Estimates from a network trained on simulations for possibly hypothetical materials (not simulated directly):

| crystal | method | Schottky barrier height for electrons [eV] |
|---|---|---|
| gold(111)/yttrium phosphate (100) interface | ML-r2SCAN+rVV10 with HSE06 band edges | 4.3 |